Properties predicted by machine learning (not calculations).

Compound; Symmetry; Functional; Fermi-surface rms average of vF [×10⁵ m/s]
PdPt3Sc2; P-3m1; ML-r²SCAN; 4.77
Ga9LaRh2; I41/amd; ML-r²SCAN; 3.79
Hf2Rh3Y2; R-3m; ML-r²SCAN; 5.14
Ag2CuGa6; Immm; ML-r²SCAN; 10.9